Neural-network predictions for real and hypothetical materials (not calculations).

C8H6N2O3 (#14) by ML-r²SCAN+rVV10 shifted to the HSE06 gap => E_onset (direct absorption, α = 10/μm) 3.3 eV
As1 In1 Sb1 Sc1 (#60) by ML-r²SCAN+rVV10 shifted to the HSE06 gap => E_onset (direct absorption, α = 10/μm) 1.4 eV
H14C9S2N9 (#2) by ML-r²SCAN+rVV10 shifted to the HSE06 gap => E_onset (direct absorption, α = 10/μm) 3.6 eV
Ba1 F4 Mn1 (#88) by ML-r²SCAN+U shifted to the HSE06 gap => E_onset (direct absorption, α = 10/μm) 8.2 eV
Sc2SeS2 (Immm) by ML-r²SCAN+rVV10 shifted to the HSE06 gap => E_onset (direct absorption, α = 10/μm) 3.0 eV
Ag8 Ni4 O8 S7 Se1 Sr8 (#1) by ML-r²SCAN shifted to the HSE06 gap => E_onset (direct absorption, α = 10/μm) 2.5 eV
Na3 Sb1 Se3 (#198) by ML-r²SCAN+rVV10 shifted to the HSE06 gap => E_onset (direct absorption, α = 10/μm) 3.0 eV
Co1 N2 O1 Sr3 (#123) by ML-r²SCAN shifted to the HSE06 gap => E_onset (direct absorption, α = 10/μm) 2.9 eV